Learned estimates of DFT results (not first-principles results)

Compound & Space group & System & Functional & Remark & (-/0) level's depth below the conduction band minimum [eV] \\
\hline
Bi4Ta2O11 & P-1 & Li on Ta's site & ML-HSE06 & further charges may be stable & 3.3 \\